Surrogate-model predictions for known or invented materials (not first-principles results).

ML-r²SCAN with HSE06 band edges run on monoclinic Ca3Ge2As4 (P2_1/c), arsenic-site oxygen, at the chemical potential limit most favorable to the defect (remark: further charges may be stable) finished: midgap formation energy = 1.79 eV
ML-r²SCAN+rVV10 with HSE06 band edges run on rhombohedral ZrS2 (R-3m), zirconium-site aluminum, at the chemical potential limit most favorable to the defect (remark: further charges may be stable) finished: midgap formation energy = 1.12 eV
ML-r²SCAN with HSE06 band edges run on monoclinic C12H8O2S (P2_1), oxygen-site arsenic, at the chemical potential limit most favorable to the defect (remark: further charges may be stable) finished: midgap formation energy = 2.11 eV
ML-r²SCAN+rVV10 with HSE06 band edges run on tetragonal ordered Mg0.25Cd0.75S (I-42m), sulfur-on-cadmium antisite, at the chemical potential limit most favorable to the defect (remark: further charges may be stable) finished: midgap formation energy = 2.25 eV
ML-r²SCAN with HSE06 band edges run on triclinic Ba3Al6N2O16 (P-1), barium-site lanthanum, at the chemical potential limit most favorable to the defect (remark: further charges may be stable) finished: midgap formation energy = 0.82 eV
ML-r²SCAN with HSE06 band edges run on monoclinic HgGeAsP (Cc), missing arsenic atom, at the chemical potential limit most favorable to the defect (remark: further charges may be stable) finished: midgap formation energy = 1.52 eV
ML-r²SCAN with HSE06 band edges run on orthorhombic Mg2ZnSe2S (Cmc2_1), magnesium-site lithium, at the chemical potential limit most favorable to the defect (remark: further charges may be stable) finished: midgap formation energy = 0.09 eV
ML-r²SCAN+rVV10 with HSE06 band edges run on rhombohedral BiSiTe3 (R-3), tellurium-site fluorine, at the chemical potential limit most favorable to the defect (remark: further charges may be stable) finished: midgap formation energy = 1.45 eV
ML-r²SCAN with HSE06 band edges run on orthorhombic Li2GeO3 (Cmc2_1), oxygen-site nitrogen, at the chemical potential limit most favorable to the defect (remark: further charges may be stable) finished: midgap formation energy = 2.31 eV
ML-r²SCAN with HSE06 band edges run on GdAsO3 (Pnma), O vacancy, in the growth that favours it most (remark: further charges may be stable) finished: midgap formation energy = 1.84 eV
an ML model of the study of a defect (r²SCAN, against HSE06's band edges) run on rhombohedral Li2TiMoO6 (R3), missing lithium atom (remark: further charges may be stable) finished: defect formation energy at mid-gap under the most favorable growth conditions = 1.02 eV
ML-r²SCAN+rVV10 with HSE06 band edges run on orthorhombic ordered In0.4Ga0.6As0.5P0.5 (Cmce), arsenic-on-gallium antisite, at the chemical potential limit most favorable to the defect (remark: further charges may be stable) finished: midgap formation energy = 1.45 eV
ML-r²SCAN+rVV10 with HSE06 band edges run on HgCd3Se4 (Pmn21), F on Se's site, in the growth that favours it most (remark: further charges may be stable) finished: midgap formation energy = 0.81 eV
ML-r²SCAN with HSE06 band edges run on tetragonal CuBSe2 (I-42d), boron-site silicon, at the chemical potential limit most favorable to the defect (remark: further charges may be stable) finished: midgap formation energy = 1.78 eV
ML-r²SCAN with HSE06 band edges run on tetragonal Zr2Pt2GaBi (I-42d), bismuth-site antimony, at the chemical potential limit most favorable to the defect (remark: further charges may be stable) finished: midgap formation energy = -0.08 eV
ML-r²SCAN+rVV10 with HSE06 band edges run on hexagonal ZnS (P6_3mc), zinc-site gallium, at the chemical potential limit most favorable to the defect (remark: further charges may be stable) finished: midgap formation energy = -0.11 eV
ML-r²SCAN with HSE06 band edges run on tetragonal Ga2GeSe (I-42d), gallium-site manganese, at the chemical potential limit most favorable to the defect (remark: further charges may be stable) finished: midgap formation energy = 1.16 eV
ML-r²SCAN with HSE06 band edges run on orthorhombic BaZnTe2O7 (Ama2), oxygen-site nitrogen, at the chemical potential limit most favorable to the defect (remark: further charges may be stable) finished: midgap formation energy = 3.80 eV
ML-r²SCAN with HSE06 band edges run on cubic In7GeIrO8 (F-43m), oxygen-site chlorine, at the chemical potential limit most favorable to the defect (remark: further charges may be stable) finished: midgap formation energy = 0.40 eV
an ML model of the study of a defect (r²SCAN, against HSE06's band edges) run on orthorhombic K3In2As3 (Amm2), potassium-on-arsenic antisite (remark: further charges may be stable) finished: defect formation energy at mid-gap under the most favorable growth conditions = 1.67 eV
ML-r²SCAN with HSE06 band edges run on orthorhombic LiCaAs (Pnma), missing calcium atom, at the chemical potential limit most favorable to the defect (remark: further charges may be stable) finished: midgap formation energy = 0.93 eV
ML-r²SCAN+rVV10 with HSE06 band edges run on monoclinic As2Se3 (P2_1/c), selenium-site oxygen, at the chemical potential limit most favorable to the defect (remark: further charges may be stable) finished: midgap formation energy = 0.45 eV
an ML model of the study of a defect (r²SCAN+rVV10, against HSE06's band edges, with one trapped carrier's self-interaction removed) run on GeSeS (P42/mnm), interstitial H (remark: further charges may be stable) finished: defect formation energy at mid-gap under the most favorable growth conditions = 1.32 eV
ML-r²SCAN+rVV10 with HSE06 band edges run on monoclinic GeO2 (P2_1/c), germanium-site antimony, at the chemical potential limit most favorable to the defect (remark: further charges may be stable) finished: midgap formation energy = -0.15 eV